Estimates, from a fitted model

For each compound: ML-estimated total thermal conductivity [W/m·K]; ML-estimated atomic volume [Å³]; ML-estimated highest phonon frequency [cm⁻¹]; ML-estimated heat of formation [eV/atom]
ZrSbIr0.8Rh0.2, 6.7 20.5 229 -1.1
Tl2MnBr4, 0.430 32.2 160 -1.0
O0.06S0.94, 1.66 25.4 771 -0.09
Ta2Ir3Pb2, 5.9 18.36 222 -0.25
C0.15Ge0.85O2, 5.4 12.72 1321 -1.9
Sr2LuNbO6, 2.62 13.74 805 -3.4
NaLu(SO4)2, 2.51 12.56 1216 -2.3
PdNb2S6, 13.0 18.96 443 -0.9
Cs4GeO4, 0.66 24.4 690 -1.9
TlAg9S5, 0.219 20.3 294 -0.14
Sr3In2(PO4)4, 1.88 12.93 1155 -2.8
Na5Ni2O5, 3.28 13.10 644 -1.5
NaGd(WO4)2, 2.93 12.81 904 -2.7
GeS2O8, 4.24 12.44 1305 -1.5
Dy6PtTe2, 2.66 26.9 163 -1.1
Mn5Si0.74P0.26B2, 9.2 10.22 644 -0.40
K4TcF8, 1.22 16.88 534 -2.9
Cu3NbS3.1Se0.9, 2.99 20.7 427 -0.69
Zn3Cd3Si3As2P6, 3.38 20.7 473 -0.30
Sm3Y2In5O15, 4.18 13.96 632 -2.9
HfSiRu (F-43m, no. 216), 16.6 15.57 385 -1.0
Sr3SnP3, 1.37 27.7 307 -1.1
BaSrBiSe3F, 0.67 27.7 252 -1.9
Ho1.95Ni0.05O3, 6.8 14.64 624 -3.9
TiSn3O8, 17.7 11.48 798 -2.3
La0.9Ce0.1Cl3, 1.10 26.8 247 -2.8
SrHfB2O6, 4.74 12.01 1290 -3.3
Mg3Al2Si3S12, 1.66 19.35 582 -1.3
Pr2Ge2S2O5, 2.17 16.76 751 -2.5
YWIO4, 2.35 18.67 918 -2.6
Dy6NiTe2, 2.57 26.4 168 -0.9
SrMg(SiO3)2, 4.24 11.64 1084 -3.3